Surrogate-model predictions

Q: What does ML-predicted r2SCAN+rVV10 give for the caesium chloride-structured RuSi(110)/Rh(001) interface (remark: this method has passed no lab check, and failed one on pairs that react)?
A: The work of separation W_sep is 4.52 J/m2.

Q: What does ML-predicted r2SCAN+rVV10 give for Fm-3m MnO(100) on Pca21 PtGeSe(010)?
A: The work of separation W_sep is 0.76 J/m2.

Task: estimate the ML-predicted r2SCAN+rVV10 result for tetragonal AgGaSe2(103) with a 3C-Ag(100) overlayer (remark: this method failed a lab check: work of separation).
Answer: work of separation W_sep 1.07 J/m2

Task: estimate the ML-predicted r2SCAN+rVV10 result for cubic perovskite KTaO3(110) with a tetragonal V3B2(100) overlayer (remark: this method failed a lab check: work of separation).
Answer: work of separation W_sep 2.6 J/m2

Task: estimate the ML-predicted r2SCAN+rVV10 result for P4/mmm MnIr(110) on P63/mmc Hf(0001).
Answer: work of separation W_sep 4.88 J/m2

Q: What does ML-predicted r2SCAN+rVV10 give for tetragonal BaTiO3(110) with a tetragonal CuAlSe2(101) overlayer?
A: The work of separation W_sep is 1.25 J/m2.

Task: estimate the ML-predicted r2SCAN+rVV10 result for cubic KZnF3(110) with a monoclinic NbAs2(001) overlayer (remark: this method failed a lab check: work of separation).
Answer: work of separation W_sep 1.13 J/m2

Task: estimate the ML-predicted r2SCAN+rVV10 result for tetragonal TlInTe2(110) with a tetragonal Ba2Nb5O9(001) overlayer (remark: this method failed a lab check: work of separation).
Answer: work of separation W_sep 0.96 J/m2

Task: estimate the ML-predicted r2SCAN+rVV10 result for tetragonal Ta4N5(100) with a tetragonal NbTe4(100) overlayer.
Answer: work of separation W_sep 1.42 J/m2

Q: What does ML-predicted r2SCAN+rVV10 give for tetragonal AgGaSe2(110) with a hexagonal LaSeF(10-10) overlayer?
A: The work of separation W_sep is 0.47 J/m2.

Q: What does ML-predicted r2SCAN+rVV10 give for P-43n Ag3PO4(110) on R-3m B6P(10-11)?
A: The work of separation W_sep is 2.13 J/m2.

Task: estimate the ML-predicted r2SCAN+rVV10 result for cubic ZrRh3(111) with a cubic Ir(111) overlayer.
Answer: work of separation W_sep 5.6 J/m2

Q: What does ML-predicted r2SCAN+rVV10 give for NaCl-type HgPo(110) with a rhombohedral Sb(0001) overlayer?
A: The work of separation W_sep is 0.51 J/m2.

Q: What does ML-predicted r2SCAN+rVV10 give for monoclinic MoO2(100) with a cubic MgPd(110) overlayer?
A: The work of separation W_sep is 1.5 J/m2.

Task: estimate the ML-predicted r2SCAN+rVV10 result for Pm-3m TbZn(100) on I4/mmm In(001).
Answer: work of separation W_sep 2.25 J/m2

Task: estimate the ML-predicted r2SCAN+rVV10 result for the K2NiF4-structured Sr2TiO4(001)/Ir(001) interface (remark: this method failed a lab check: a work of adhesion's change between two substrates).
Answer: work of separation W_sep 1.34 J/m2

Task: estimate the ML-predicted r2SCAN+rVV10 result for trigonal Nd2O2Se(0001) with a distorted antiperovskite Ca3AsN(110) overlayer.
Answer: work of separation W_sep 0.86 J/m2

Task: estimate the ML-predicted r2SCAN+rVV10 result for cubic AlAs(110) with a NaCl-type ThP(100) overlayer (remark: this method failed a lab check: work of separation).
Answer: work of separation W_sep 0.85 J/m2

Task: estimate the ML-predicted r2SCAN+rVV10 result for rhombohedral CuFeO2(01-12) with a tetragonal ZnGa2Te4(100) overlayer.
Answer: work of separation W_sep 0.45 J/m2

Q: What does ML-predicted r2SCAN+rVV10 give for Fm-3m Rh(111) on Pnma LaInO3(110) (remark: this method failed a lab check: work of separation)?
A: The work of separation W_sep is 1.52 J/m2.

Task: estimate the ML-predicted r2SCAN+rVV10 result for GdFeO3-type SrRuO3(100) with a tetragonal TiSb2(101) overlayer.
Answer: work of separation W_sep 2.3 J/m2

Q: What does ML-predicted r2SCAN+rVV10 give for trigonal Mg3Nb6O11(0001) with a trigonal Ta2C(01-11) overlayer (remark: this method failed a lab check: work of separation)?
A: The work of separation W_sep is 1.27 J/m2.

Task: estimate the ML-predicted r2SCAN+rVV10 result for hexagonal ZnS(0001)B with a hexagonal Co(0001) overlayer (remark: this method failed a lab check: work of separation).
Answer: work of separation W_sep 2.1 J/m2

Q: What does ML-predicted r2SCAN+rVV10 give for trigonal CaMg2Bi2(0001) with a cubic ZnTe(111)B overlayer?
A: The work of separation W_sep is 0.85 J/m2.

Q: What does ML-predicted r2SCAN+rVV10 give for monoclinic Pt3Si(110) with a hexagonal Ti(10-10) overlayer?
A: The work of separation W_sep is 5.22 J/m2.

Task: estimate the ML-predicted r2SCAN+rVV10 result for P63/mmc Mg(0001) on R-3 SbI3(01-12) (remark: this method failed a lab check: work of separation).
Answer: work of separation W_sep 1.09 J/m2

Task: estimate the ML-predicted r2SCAN+rVV10 result for Fd-3m YIr2(110) on P21/c Ba2TiO4(10-1) (remark: this method failed a lab check: work of separation).
Answer: work of separation W_sep 1.48 J/m2

Task: estimate the ML-predicted r2SCAN+rVV10 result for trigonal CaMg2N2(0001) with an orthorhombic CaH2(001) overlayer.
Answer: work of separation W_sep 1.29 J/m2

Q: What does ML-predicted r2SCAN+rVV10 give for Fm-3m Cu(100) on Fm-3m Mg2Sn(110) (remark: this method failed a lab check: work of separation)?
A: The work of separation W_sep is 1.95 J/m2.

Task: estimate the ML-predicted r2SCAN+rVV10 result for orthorhombic PtGe2(101) with a tetragonal CoPt(100) overlayer.
Answer: work of separation W_sep 3.02 J/m2

Q: What does ML-predicted r2SCAN+rVV10 give for the La-terminated X1 oxyorthosilicate-structured La2SiO5(010)/Ce(001) interface (remark: this method failed a lab check: a work of adhesion's change between two substrates)?
A: The work of separation W_sep is 1.45 J/m2.

Q: What does ML-predicted r2SCAN+rVV10 give for cubic AgBr(100) with a cubic ZrN(100) overlayer (remark: this method failed a lab check: work of separation)?
A: The work of separation W_sep is 1.21 J/m2.